Estimates, from a fitted model

Columns: ML-estimated band gap [eV]; ML-estimated formation enthalpy [eV atom⁻¹]
ErBr0.6I1.4 | 1.4 -1.6
V4TbRbO12 | 2.5 -2.7
Ta0.14Ti0.86O2 | 2.9 -3.3
CsMg4As3 | 1.5 -0.80
W5La2BaO14 | 1.0 -2.6
Co3Mn7O15 (space group Cmcm, No. 63) | 1.5 -1.8
Zn0.1Cd0.9Se | 1.8 -0.73
Ba0.9Sr0.1CaSiS4 | 4.0 -1.9
Cs2Ti0.4Sn0.6Br6 | 2.0 -1.6
Te10SiIn6 | 1.0 -0.39
Sn2SbS2Br3 | 1.9 -0.59
ZnScPO | 1.8 -2.0
Mg3CeP3 | 0.9 -1.1
RbCd0.9Mn0.1AsS3 | 2.2 -0.75
AgAlEuS3 (space group Cmcm, No. 63) | 2.3 -1.5
Tb2Al0.33P0.92As0.08S5 | 2.4 -1.6